Machine-learning estimates, not calculations

We ran ML-estimated r2SCAN+rVV10 on Pm-3m NbIr3(111) on Fm-3m CoSi2(110) and found that its work of separation is 4.67 J/m².